Surrogate-model predictions

When the B(Al)–Sn(Al) pair in aluminum nitride is calculated with surrogate HSE06, the binding energy (positive if they attract) (B_Al(0) + Sn_Al(-1) → B_Al–Sn_Al(-1)) is 0.72 eV.